Machine-learning estimates, not calculations

surrogate HSE06 predicts that Mg on Si's site next to N on Si's site in c-Si (remark: shallow levels aren't counted) has a ε(+1/0) − E_V of 0.13 eV.
ML-predicted HSE06 predicts that a single P atom replacing Cu adjacent to the C interstitial in Cu2O [Pn-3m] (remark: shallow levels aren't counted) has a E(+1/0) − E_VBM of 0.63 eV.
ML-HSE06 predicts that calcium at a zirconium site paired with interstitial manganese in HfZrO4 [Pc] (an ordered alloy) (remark: shallow levels aren't counted) has a ε(+2/+1) referenced to the valence band edge of 2 eV.
ML-estimated HSE06 predicts that the first-neighbour pair formed by C at an interstitial site and substitutional F on the O site in monoclinic HfO2 (remark: shallow levels aren't counted) has a (+3/+2) level measured from the valence band maximum of 2.6 eV.
ML-predicted HSE06 predicts that the Sn_Si-Sn_Si complex in alpha-quartz SiO2 (remark: shallow levels aren't counted) has a ε(+1/0) above the valence band maximum of 0.06 eV.
ML-predicted HSE06 predicts that an interstitial Cu atom paired with substitutional N on the O site at nearest-neighbour distance in β-Ga2O3 [C2/m] (remark: shallow levels aren't counted) has a +2/+1 charge-state transition energy above the VBM of 1.47 eV.
estimated HSE06 gives Cr at a site normally held by C immediately neighbouring Cu at an interstitial site in cubic diamond (C) (remark: shallow levels aren't counted) a 0/-1 level, VBM-referenced of 4.2 eV.
surrogate HSE06 gives the La_i defect paired with substitutional K on the La site at nearest-neighbour distance in hexagonal La2O3 [P-3m1] (remark: shallow levels aren't counted) a -1/-2 ionization level above the VBM of 5.16 eV.
ML-estimated HSE06 gives F at an interstitial site directly beside Cu substituting for Sc in bixbyite Sc2O3 (remark: shallow levels aren't counted) a -2/-3 level relative to the VBM of 3.38 eV.
ML-HSE06 gives Ba substituting for Zr with Cu at an interstitial site as its nearest neighbour in monoclinic ZrO2 [P21/c] (remark: shallow levels aren't counted) a transition level above valence band (0/-1) of 2.72 eV.
ML-estimated HSE06 predicts that Ca on Ga's site next to O on P's site in zinc-blende GaP (remark: shallow levels aren't counted) has a (0/-1) level measured from the valence band maximum of 1.81 eV.
ML-HSE06 gives niobium on the silicon site next to a missing silicon atom in beta-Si3N4 [P63/m] (remark: shallow levels aren't counted) a thermodynamic charge transition level (-2/-3) from the valence band of 3.13 eV.